# Properties predicted by machine learning for real and hypothetical materials (not calculations)

Calculations on a Zr5Co6Si6(100) slab (space group No. 229) with ML-r²SCAN yield a work function of 3.97 eV.
With ML-r²SCAN, we obtain for Sc2RhAl8 (space group No. 123) a shear modulus of 75 GPa.
Calculations on Li on Mg's site in MgSnN2 (space group Pna21) with ML-DD-RSH-CAM (remark: further charges may be stable) yield a transition level above valence band (0/-1) of 1.18 eV.
Calculations on Ni as a dilute alloying solute in face-centered tetragonal indium with ML-r²SCAN yield a heat of solution from its element of 0.95 eV.